Crystal; Space group; System; Functional; Remark; Result
a-TaTiPbOx (Ta:Ti:Pb = 48:38:14); -; -; ML-r2SCAN meta-GGA; a learned potential made the glass; DC dielectric constant 24
NaK5As2; P6_3/mmc, No. 194; -; ML-r2SCAN+rVV10; -; m_e* 0.17 m0
AgCoRhF6; P-31c; -; ML-r2SCAN meta-GGA; -; total (electronic + ionic) dielectric constant 5.7
Ca; Fm-3m, No. 225; isolated Cu solute atom; ML-r2SCAN meta-GGA; -; impurity solution energy relative to its pure element 0.7 eV
InF3; Pnma; -; ML-r2SCAN meta-GGA; -; m_e* 0.5 m0
amorphous Ni56Si14Mo30; -; -; ML-r2SCAN meta-GGA; "a learned potential made the glass; the modulus is about 15% above a fully relaxed glass's"; modulus of elasticity 161 GPa
Cs3AuO; P63/mmc; -; ML-HSE06 hybrid DFT; -; electronic dielectric constant 3.9
AlAuS2; Pnma, No. 62; -; ML-r2SCANh; -; total (electronic + ionic) dielectric constant 9
Gd2F3; C2/m, No. 12; -; ML-HSE06 hybrid DFT; -; electronic dielectric constant 5.1
Nb; Im-3m; dilute Mo solute; ML-r2SCAN meta-GGA; -; impurity solution energy relative to its pure element -0.3 eV
WC on AlGaSb2(001); -; -; ML-r2SCAN with HSE06 band edges; this method failed a lab check; φ_Bn 0.4 eV
NdS2(100) (P2_1/c)/InP(100) (F-43m) heterojunction; -; -; ML-r2SCAN+rVV10 with HSE06 band edges; 4f levels left out; VBO (NdS2 relative to InP) -0.7 eV